Neural-network predictions for materials that may not exist (not simulated directly)

We ran ML-DFT (r2SCAN) on Ti₅₅Zr₂₇N₁₈ glass (remark: a learned potential made the glass) and found that its density is 5.4 g/cm³.
We ran ML-r²SCAN+rVV10 with HSE06 band edges on the P3̄m1 HfS₂(0001)/C2/c LuNbO₄(221̄) heterojunction and found that its valence offset (film less substrate) is 1.6 eV.
When Y₈In₃Te₄S (space group R3̄m) is calculated with ML-r²SCAN+rVV10, the plasma frequency is 2.3 eV.
When VRh3 on c-BN(110) is calculated with ML-r²SCAN with HSE06 band edges (remark: this method failed a lab check), the electron barrier is 3.1 eV.
We ran ML-r²SCAN+rVV10 on La₀.₈₉Hf₀.₁₁O₁.₄₁₉N₀.₀₉₁ glass (remark: a learned potential made the glass) and found that its density is 6.5 g/cm³.
When Fm-3m Al(100) on I4/mmm Dy2O2Te(101) is calculated with ML-r²SCAN+rVV10 with HSE06 band edges (remark: this method failed a lab check; 4f levels left out), the electron barrier is 0.7 eV.
We ran ML-r²SCAN+rVV10 with HSE06 band edges on W(110)/SnO₂(101) (rutile type) and found that its electron barrier is -0.3 eV.
When Co3AlSi3 (space group Ia-3d) is calculated with ML-DFT (r2SCAN), the formation energy is -0.4 eV/atom.